Predictions of a model fitted to DFT for known or invented materials (not simulated directly):

formula	symmetry	method	remark	result
film of Re(0001) on Mo-terminated SrMoO<sub>3</sub>(001) (cubic perovskite type)	-	ML-r2SCAN+rVV10	this method failed a lab check	W<sub>ad</sub> (capped at 2γ_metal) 3.00 J m⁻²
Co<sub>3</sub>Ag<sub>2</sub>Bi<sub>22</sub>Ir<sub>3</sub>Pd	P4mm	ML-r2SCAN+rVV10	-	bare conduction-electron plasma energy E<sub>p</sub> 2.72 eV
Se<sub>10</sub>H<sub>12</sub>Sb<sub>2</sub>O<sub>4</sub>Zn	P2/c	ML-r2SCAN+rVV10	-	stiffness matrix element C<sub>11</sub> 30 GPa
Ag<sub>3</sub>Hg<sub>2</sub>In<sub>3</sub>Se<sub>8</sub>	P-4	ML-r2SCAN+rVV10	-	stiffness matrix element C<sub>11</sub> 64 GPa